Learned estimates of DFT results for real and hypothetical materials:

Task: estimate the ML-r2SCAN+rVV10 result for Ca3La3YTe8 in R-3m.
Answer: absorptive part of the interband relative permittivity at 5 eV 9

Task: estimate the ML-r²SCAN result for Ca3 Pt2 in R-3c, No. 167.
Answer: absorptive part of the interband relative permittivity at 5 eV 5.1

Q: What does ML-r²SCAN give for MgTiB3 in Cmcm?
A: The absorptive part of the interband relative permittivity at 5 eV is 8.1.

Task: estimate the ML-r²SCAN result for C2 Ca2 Cu1 in C2/c, No. 15.
Answer: absorptive part of the interband relative permittivity at 5 eV 3.8

Q: What does ML-r²SCAN give for Pd2Pt4Au in C2/m?
A: The absorptive part of the interband relative permittivity at 5 eV is 4.5.

Task: estimate the ML-r²SCAN result for Ni3AgO in Pm-3m.
Answer: absorptive part of the interband relative permittivity at 5 eV 6.5

Q: What does ML-r²SCAN give for Ga1 Pd2 S1 Zn1 in I-4m2, No. 119?
A: The absorptive part of the interband relative permittivity at 5 eV is 6.2.

Q: What does ML-r²SCAN give for B3 Pd6 Ru3 Ta1 Ti4 in R-3, No. 148?
A: The absorptive part of the interband relative permittivity at 5 eV is 10.